According to ML-DFT-r2SCAN, Au1 Ir1 Zn2 (space group Cmcm, orthorhombic) has a formation energy of -0.2 eV atom⁻¹. At the ML-r2SCAN+rVV10 level, F4 H8 Mg1 N2 (space group P21/c, monoclinic) shows a formation energy of -1.6 eV atom⁻¹. According to ML-DFT-r2SCAN, Ga2 La1 N1 Ni1 (space group I-4m2, tetragonal) has a formation energy of -0.8 eV atom⁻¹. According to ML-DFT-HSE06, Ca4 Hg2 S3 Te4 Zn1 (space group C2/m, monoclinic) has a formation energy of -1.3 eV atom⁻¹. At the ML-r2SCAN+rVV10 level, Br2 Cl4 Cs2 Pt1 (space group I4/mmm, tetragonal) shows a formation energy of -1.5 eV atom⁻¹. According to ML-DFT-r2SCAN, Nb5 Sb2 W1 (space group P-4m2, tetragonal) has a formation energy of -0.3 eV atom⁻¹. At the ML-DFT-r2SCAN level, Ag1 Cs2 Cu1 F6 (space group P21/c, monoclinic) shows a formation energy of -2.2 eV atom⁻¹. At the ML-DFT-r2SCAN level, W23TcN48 (space group C222) shows a formation energy of -0.2 eV atom⁻¹.